Predictions of a model fitted to DFT for possibly hypothetical materials (not simulated directly)

Calculations on orthorhombic NaN·H₂O in Cmcm with ML-r2SCAN+rVV10 yield an incompressibility of 29 GPa.

With ML-PBEsol, we obtain for the (111) surface of CeCoOSe2 in C2/m an electron work function of 5.0 eV.

With ML-r2SCAN+rVV10 with HSE06 band edges, we obtain for the TiN(001)/scheelite-structured LiYF₄(112) interface an n-SBH of 2.7 eV.

Calculations on tetragonal VNi₁₂Os₃ in P4/mmm with ML-r2SCAN yield a shear modulus of 107 GPa.

With ML-r2SCAN with HSE06 band edges, we obtain for diamond(111) with a V₃Sb overlayer (remark: this method failed a lab check) an n-SBH of 3.9 eV.

Calculations on orthorhombic HgW₂O₆(SeO₃) in Cmce with ML-r2SCAN yield a predicted Eg of 2.6 eV.

With ML-r2SCAN and r2SCAN+rVV10, we obtain for orthorhombic BeZnP₂ in Pca2₁ an ε(0) of 15.

With ML-r2SCAN, we obtain for CaPd6Bi4 in P-6m2 a room-temperature resistivity of 50 μΩ cm.